Machine-learning estimates (not first-principles results)

- rhombohedral Sc4CuGa3 (R-3m): ML-DFT (r2SCAN) ΔHf -0.6 eV atom⁻¹